Surrogate-model predictions

surrogate r2SCAN+rVV10 predicts that an I4/mmm WSi$_{2}$(001)/P6/mmm HfB$_{2}$(0001) junction has a work of separation (WoS) of 4.97 J m-2.
surrogate r2SCAN+rVV10 gives a Ccce AuSn$_{4}$(001)/P4/mmm TiAl(101) junction a work of separation (WoS) of 2.05 J m-2.
surrogate r2SCAN+rVV10 gives a Fm$\bar{3}$m Pd(100)/Pnma CaSnO$_{3}$(010) junction (remark: this method failed a lab check: work of separation) a work of separation (WoS) of 1.89 J m-2.
surrogate r2SCAN+rVV10 predicts that a P$\bar{6}$m2 ZrTe(10$\bar{1}$1)/F$\bar{4}$3m NiMnSb(111) junction has a work of separation (WoS) of 2.57 J m-2.
surrogate r2SCAN+rVV10 gives a P6/mmm ZrB$_{2}$(0001)/R$\bar{3}$ Y$_{6}$WO$_{12}$(11$\bar{2}$0) junction (remark: this method failed a lab check: work of separation) a work of separation (WoS) of 1.76 J m-2.
surrogate r2SCAN+rVV10 gives an I4/mmm MoSi$_{2}$(001)/P3$_{1}$21 BeF$_{2}$(10$\bar{1}$1) junction (remark: this method failed a lab check: work of separation) a work of separation (WoS) of 0.99 J m-2.
surrogate r2SCAN+rVV10 predicts that a Fm$\bar{3}$m Na$_{2}$Te(111)/R$\bar{3}$m Ca$_{2}$AsI(0001) junction has a work of separation (WoS) of 0.16 J m-2.
surrogate r2SCAN+rVV10 predicts that Pm-3m NiAl(110) on I41/a SrMoO4(112) (remark: this method failed a lab check: work of separation) has a work of separation (WoS) of 0.76 J m-2.
surrogate r2SCAN+rVV10 predicts that an I4/mmm TiGa$_{3}$(101)/P6$_{3}$/mmc Ru(0001) junction has a work of separation (WoS) of 4.15 J m-2.
surrogate r2SCAN+rVV10 gives a P6$_{3}$/mmc TaS$_{2}$(0001)/P6$_{3}$/mmc Ho(0001) junction a work of separation (WoS) of 3.07 J m-2.
surrogate r2SCAN+rVV10 gives a Fd$\bar{3}$m LaPt$_{2}$(110)/Fm$\bar{3}$m Pt(111) junction a work of separation (WoS) of 3.73 J m-2.
surrogate r2SCAN+rVV10 gives Pm-3m SrTiO3(110) on Fd-3m La2Zr2O7(110) a work of separation (WoS) of 1.1 J m-2.